## CsGdC$_{2}$O$_{6}$(10$\bar{1}$) surface in C2/c, #15
ML-DFT-r2SCAN results
ionization potential: 6.08 eV